TiN(001) on ZrO2(110) (polar orthorhombic hafnia structure) / ML-r2SCAN+rVV10 with HSE06 band edges / n-SBH: 1.5 eV
In0.1875Ga0.8125Sb/InP on GaSb(001) / ML-HSE06 + SOC (remark: this method failed a lab check) / conduction band step from In0.1875Ga0.8125Sb to InP: -0.3 eV